Approximate values from a learned model for possibly hypothetical materials

When MgVI4 (P2/m) is calculated with ML-r2SCAN+U+rVV10 shifted to the HSE06 gap, the efficiency of an ideal solar cell 0.5 μm thick by direct absorption is 0.1 %.
When Ca6N3H2Cl (P-3m1) is calculated with ML-r2SCAN shifted to the HSE06 gap, the efficiency of an ideal solar cell 0.5 μm thick by direct absorption is 2.5 %.
We ran ML-r2SCAN shifted to the HSE06 gap+SOC on monoclinic CsBiP₂S₇ (P2₁/c, monoclinic) and found that its efficiency of an ideal solar cell 0.5 μm thick by direct absorption is 9.2 %.
We ran ML-r2SCAN shifted to the HSE06 gap on YLa3Te6 (P21/m) and found that its efficiency of an ideal solar cell 0.5 μm thick by direct absorption is 16.7 %.
When monoclinic Rb₂CeMo₃O₁₂ (Pm, monoclinic) is calculated with ML-r2SCAN shifted to the HSE06 gap, the efficiency of an ideal solar cell 0.5 μm thick by direct absorption is 0.3 %.
We ran ML-r2SCAN+U shifted to the HSE06 gap on MnThO4 (P21/c) and found that its efficiency of an ideal solar cell 0.5 μm thick by direct absorption is 2.5 %.
When orthorhombic Na₅InF₈ (Cmmm, orthorhombic) is calculated with ML-r2SCAN+rVV10 shifted to the HSE06 gap, the efficiency of an ideal solar cell 0.5 μm thick by direct absorption is 0.0 %.
We ran ML-r2SCAN+rVV10 shifted to the HSE06 gap on triclinic In₂AlAsP₂ (P1, triclinic) and found that its efficiency of an ideal solar cell 0.5 μm thick by direct absorption is 22.6 %.
When orthorhombic MnV₂O₆ (Pnma, orthorhombic) is calculated with ML-r2SCAN shifted to the HSE06 gap, the efficiency of an ideal solar cell 0.5 μm thick by direct absorption is 16.4 %.
When monoclinic KBiAs₂S₇ (P2₁/c, monoclinic) is calculated with ML-r2SCAN+rVV10 shifted to the HSE06 gap, the efficiency of an ideal solar cell 0.5 μm thick by direct absorption is 6.0 %.
We ran ML-r2SCAN+rVV10 shifted to the HSE06 gap on orthorhombic Li₂BeInIBr₄ (Pnma, orthorhombic) and found that its efficiency of an ideal solar cell 0.5 μm thick by direct absorption is 0.0 %.
When Ba3N2 (R-3c) is calculated with ML-r2SCAN+rVV10 shifted to the HSE06 gap, the efficiency of an ideal solar cell 0.5 μm thick by direct absorption is 20.0 %.